Approximate values: calculated results with some random noise added.

Using approximate PBE0, we find that the metastable (1+/0) level relative to the valence band maximum for a nitrogen dopant on an oxygen site in baddeleyite (ZrO2) is about 2.69 eV.
In approximate DFT (r2SCAN), the (2+/1+) level relative to the valence band maximum associated with an aluminum–vacancy defect pair (Al_Si–V_O) in hafnon (HfSiO4) is -0.24 eV.
With exchange and correlation described by approximate HSE06 (VASP, unrelaxed), the segregation energy ΔE_seg vs. bulk for a-Ti0.33(Si,Ge)0.67/Si0.5Ge0.5 (contact sample 4, dopant: Al on Ge, plane 5, site 3, NN: 1 Ge, 3 Si) is -0.48 eV.
For reference, the approximate r²SCAN (VASP, relaxed) electron barrier height shift for the Se-for-Si substitution at plane 5, site 8 (4-fold coordinated by Si) in wide sample 1 of the a-Ti0.50Si0.50-on-Si contact is about -0.2 eV.
Evaluating the E_seg (relative to bulk InP) for interstitial F at the In0.5Ga0.5As/InP(001) interface (1.43 x 10^14 cm^-2) with approximate DFT (r2SCAN) gives about -0.20 eV.
Result for C on N's site next to a vacancy of N in h-BN (P63/mmc) (remark: C_N–v_N(0) has rearranged away from the named sites), approximate hybrid DFT (HSE06) level, association energy for C_N′ + V_N^• -> (C_N–V_N)^× (energy released on pairing): 2.09 eV.
For vacancy-assisted diffusion of substitutional beryllium on gallium sites in GaSb (4- charge state) (remark: The guest and the vacancy have formal charges of one sign, so they may repel, and be kept together only by the definition), the 3D migration barrier at the approximate DFT (r2SCAN) level of theory is 1.82 eV.
With exchange and correlation described by approximate hybrid DFT (HSE06), the association energy for Ti_Ga^× + V_O^× -> (Ti_Ga–V_O)^× (energy released on pairing) for a titanium–vacancy defect pair (Ti_Ga–V_O) in β-Ga2O3 (C2/m) is -0.05 eV.
Within approximate DFT (r2SCAN), the migration barrier in the (0 0 1) plane for B migration by the interstitial mechanism in WSe2 (P63/mmc, bulk 2H, charge +1) comes to about 0.10 eV.
The association energy for Fermi level at the host's own trapped hole's level (energy released on pairing) obtained with approximate hybrid DFT (HSE06) for Mg on Hf's site next to Zr on Hf's site in monoclinic HfO2 (P21/c) (remark: the host may rearrange around Mg_Hf–Zr_Hf(+1); a lower state of Mg_Hf–Zr_Hf(+1) may be missing; the host may rearrange around Mg_Hf(+2)) is 0.5 eV.
The approximate DFT (r2SCAN) functional places the activation energy for diffusion for Ni migration by the vacancy mechanism in Ta (Im-3m, bcc, on Ta's site, paired with a vacancy of Ta) at about 3.65 eV.
Q: What is the approximate DFT (r2SCAN) GB segregation energy E_seg per defect for a 2-fold supercell of the Σ13(510) boundary in tungsten with one sulfur atom in interstice 3 and another replacing the host atom at the tight site? A: -2.13 eV.
Based on approximate PBE0, the (1+/0) level relative to the valence band maximum for a germanium–zinc defect pair (Ge_Ga–Zn_Ga) in monoclinic Ga2O3 is estimated at about 1.16 eV.
This section concerns ZnSe/Zn0.375Cd0.625S0.75Se0.25 on GaAs(001), whose valence band discontinuity ΔE_v (positive if higher in ZnSe) in approximate HSE06 with spin–orbit coupling is about 0.2 eV.
At the approximate DFT (r2SCAN) level, the solute–vacancy pair binding energy (negative = repulsive) for Re migration by the vacancy mechanism in Ir (Fm-3m, fcc, on Ir's site, paired with a vacancy of Ir) is about -0.1 eV.
For the valence band discontinuity ΔE_v (positive if higher in MgMoN2) of P63/mmc MgMoN2(10-10) on Pmc21 InGaN2(100) [wurtzite (11-20)], approximate r²SCAN+rVV10 with HSE06 band edges yields about 1.64 eV.
Note on P on N's site next to Si on Ga's site in wurtzite GaN (P63mc): association energy for neutral pair from neutral constituents (energy released on pairing) with approximate hybrid DFT (HSE06) is -0.18 eV.
The approximate hybrid DFT (HSE06) value of the metastable (2+/1+) level's depth below the conduction band minimum for a silicon–hydrogen defect pair (Si_Al–H_i) in α-Al2O3 is 2.20 eV.
